Q: What does ML-r2SCAN+rVV10 give for the (112) surface of Pd5GeP in P4/mmm?
A: The E_vac − E_F is 5.0 eV.

Task: estimate the ML-r2SCAN+rVV10 result for a-ZTO (Zn:Sn = 83:17) (remark: a learned potential made the glass).
Answer: mass density 5.9 g/cm3

Task: estimate the ML-r2SCAN+U result for K2GeNpO6 in P1, #1.
Answer: hole mass 30 m_e

Q: What does ML-r2SCAN+rVV10 give for a-Zr-Ti-Ba-O (cation ratio Zr:Ti:Ba = 53:31:16) (remark: a learned potential made the glass)?
A: The E_form is -3.5 eV per atom.

Q: What does ML-r2SCAN+rVV10 with HSE06 band edges give for a RbHgF3(100)/YOF(0001) heterostructure?
A: The hole barrier from the film into the substrate is -0.1 eV.

Task: estimate the ML-r²SCAN result for RbNbB2O6 in P-3, #147.
Answer: high-frequency dielectric constant ε_∞ 3.2

Q: What does ML-HSE give for a (12-31) slab of Rb2Ge4O9 in P6_3/m, #176 (from the bulk band edges)?
A: The ionization potential (IP) is 7.8 eV.

Task: estimate the ML-r²SCAN result for Au2AlSn2 in Cmc2_1, #36.
Answer: estimated bandgap energy 0.0 eV